ML-HSE06 gives Fr3Rb3RaMg3Br12Cl4 in P21/m an estimated bandgap energy of 3.84 eV.
ML-GW (G0W0@r2SCAN) gives BiSbS3 in P2/m an estimated bandgap energy of 1.28 eV.
ML-HSE06 predicts that Al2Sn10Te20Pd3 in P2/m has an estimated bandgap energy of 0.00 eV.
ML-HSE06 predicts that NaIn4Ru3O14 in C2 has an estimated bandgap energy of 1.77 eV.
ML-GW (G0W0@r2SCAN) gives Na2SrBe2F8 in R-3m an estimated bandgap energy of 11.26 eV.
ML-HSE06 gives Ba2Nb2O7 in Cmcm an estimated bandgap energy of 3.89 eV.
ML-HSE06 predicts that Ba2UTiTe7 in Pnma has an estimated bandgap energy of 0.09 eV.
ML-HSE06 gives NaBaGaH6 in F-43m an estimated bandgap energy of 3.25 eV.
ML-GW (G0W0@r2SCAN) predicts that CuMgBeAlS4 in P21/c has an estimated bandgap energy of 3.74 eV.
ML-HSE06 gives HfTaMoIr in F-43m an estimated bandgap energy of 0.00 eV.
ML-HSE06 predicts that C12H21CuN2Si in P-1 has an estimated bandgap energy of 4.13 eV.
ML-HSEsol gives CaSn2Ru(SO4)6 in R3 an estimated bandgap energy of 2.10 eV.
ML-HSE06 gives P8O8BrCl3F4 in Cm an estimated bandgap energy of 5.12 eV.
ML-HSE06 gives NaLi2AsS4 in P21/m an estimated bandgap energy of 2.74 eV.
ML-HSE06 gives Rb2Na8Tl14CrBi7F48 in P213 an estimated bandgap energy of 4.38 eV.
ML-HSE06 predicts that Ni2HfO4 in Pnma has an estimated bandgap energy of 4.40 eV.
an ML model of an optimally tuned hybrid with spin-orbit coupling predicts that MgZn2O3 in Cc has an estimated bandgap energy of 4.36 eV.
ML-HSE06 predicts that BaLa12Sn2TcO24 in Pnma has an estimated bandgap energy of 2.36 eV.
ML-G0W0 with spin-orbit coupling gives Pu2TiS6 in P-31m an estimated bandgap energy of 0.92 eV.
ML-HSE06 gives TmGaS2O in P2/c (remark: 4f levels left out) an estimated bandgap energy of 3.54 eV.
ML-HSE06 predicts that Na6Si2H5Se4F in C2 has an estimated bandgap energy of 4.09 eV.
ML-HSE06 gives tricalcium borate in Pnnm an estimated bandgap energy of 6.27 eV.
ML-DD-r2SCANH with spin-orbit coupling predicts that NaFeSiBO6 in P21 has an estimated bandgap energy of 2.68 eV.
ML-HSE06 gives Mg6Np5Ni4Bi5O30 in C2/m an estimated bandgap energy of 2.48 eV.